Estimates, from a fitted model

Table. ML-estimated band gap E_g [eV].
AsInSSe₃ = 1.97
LiSr4Sb3O12 = 4.22
FNbO₅Sn₃ = 2.56
IrRbS₂ (Pbca) = 1.60
Cs₀.₇₅K₀.₂₅O₁.₈₇ = 1.95
Zn₁.₉₅Co₀.₀₅Mo₃O₈ = 1.64
dysprosium ruthenate (Dy₂Ru₂O₇) = 0.66
Ag2Hg3(GeS4)2 = 2.03